Surrogate-model predictions

formula  method  remark  work of separation [J/m²]
Cmcm V2B3(111) on Fm-3m InTe(100)  estimated r2SCAN+rVV10  -  1.39
tetragonal Ta2Ni(101) on top of cubic Ir(100)  estimated r2SCAN+rVV10  -  6.25
P6/mmm MgB2(10-10) on R-3m CuRhO2(10-14)  estimated r2SCAN+rVV10  this method failed a lab check: work of separation  4.1
Fe(110) deposited on ZnF2(100)  estimated r2SCAN+rVV10  this method has passed no lab check, and failed one on pairs that react  1.31
anti-ThCr2Si2-type Gd2BiO2(001) on top of face-centered cubic Au(100)  estimated r2SCAN+rVV10  -  2.73
Pm-3m HoTl(111) on Fm-3m YSb(100)  estimated r2SCAN+rVV10  -  1.3
I4/mcm CoSn2(101) on Fm-3m SrO(100)  estimated r2SCAN+rVV10  this method failed a lab check: work of separation  0.57
Ca(111) on N-ended TaN(10−12) (tungsten carbide structure)  estimated r2SCAN+rVV10  this method has passed no lab check, and failed one on pairs that react  2.7
WC-type ZrTe(10-10) on top of orthorhombic Cs2S3(010)  estimated r2SCAN+rVV10  this method failed a lab check: work of separation  0.29
hexagonal WC(10-11) on top of tetragonal Sn(110)  estimated r2SCAN+rVV10  -  2.68
MgCu2-type ScNi2(100) on top of orthorhombic AuSn4(010)  estimated r2SCAN+rVV10  -  2.54
orthorhombic CaTi2O4(010) on top of cubic VH2(110)  estimated r2SCAN+rVV10  -  2.42